{"formula": "Sr2Sc6Pb4O15", "sg": "R-3", "xc": "ML-r²SCAN", "ε∞ (r2SCAN)": 4.92}